Output of a DFT surrogate for known or invented materials:

Q: What does ML-r2SCAN give for Bi3Te4 (space group P-3m1)?
A: The resistivity at 300 K is 131 μΩ cm.

Q: What does an ML model of a learned potential give for amorphous 55.4SiO2-19.6Al2O3-15.5Y2O3-9.5TiO2 (mol%)?
A: The density is 3.19 g/cm³.